Estimated by a model fitted to DFT

1. monoclinic ZrO2 (P21/c), complex of an Al atom occupying a Zr site and Te substituting for O: ML-estimated HSE06 binding energy (positive if they attract) (Al_Zr(+1) + Te_O(+4) → Al_Zr–Te_O(+5)) 4 eV